Crystal & Space group & Theory & ω$_{max}$ [cm^-1] \\
\hline
Ba2Tb(BO3)2Br & P21/m & ML-DFT-r2SCAN & 1401 \\
RbZnAuS2 & Cmme & ML-r2SCAN+rVV10 & 358 \\
ZrBe$_4$ZnGa$_2$O$_{10}$ & Pna2$_1$ & ML-DFT-r2SCAN & 999 \\
Co$_2$MnSb & Fm-3m & ML-DFT-r2SCAN & 275 \\
SrCe$_2$O$_4$ & Pnma & ML-r2SCAN+U & 567 \\
Nd3ScInGa3O12 & Pc & ML-DFT-r2SCAN & 713 \\
Ra$_2$TiBeHN$_3$ & P-4m2 & ML-DFT-r2SCAN & 1087 \\
FeNbO4 & P21/c & ML-r2SCAN+U & 820 \\
Ti$_8$N$_7$ & P-1 & ML-DFT-r2SCAN & 665 \\
Ba6(BP4O16)(PO4) & I-4c2 & ML-DFT-r2SCAN & 1223 \\
Sr$_4$OF$_6$ & P4$_2$/nmc & ML-DFT-r2SCAN & 451 \\
MnBr2 & R3m & ML-r2SCAN+U+rVV10 & 230 \\
Zn$_3$Tl$_2$F$_8$ & C2/m & ML-r2SCAN+rVV10 & 452 \\
ZrNiP & Pnma & ML-DFT-r2SCAN & 381 \\
K$_2$VCl$_4$F$_2$ & C2/m & ML-r2SCAN+U & 678 \\
Cu3GaS3 & R3c & ML-DFT-r2SCAN & 388 \\
Pt$_2$Al$_2$O$_7$ & Fd-3m & ML-DFT-r2SCAN & 802 \\
SrCa$_2$B$_6$O$_{12}$ & I-42d & ML-DFT-r2SCAN & 1456 \\
potassium aluminum double tungstate & P1 & ML-DFT-r2SCAN & 1047 \\
SiAs$_4$S$_8$ & I-4 & ML-r2SCAN+rVV10 & 550 \\
LiAlP$_2$S$_6$ & C2/c & ML-r2SCAN+rVV10 & 633 \\
TlGaSi$_2$O$_6$ & P1 & ML-DFT-r2SCAN & 1159 \\
Ta$_2$Pd$_3$S$_8$ & Pbam & ML-DFT-r2SCAN & 402 \\
Mo4Pd2N & Fd-3m & ML-DFT-r2SCAN & 557 \\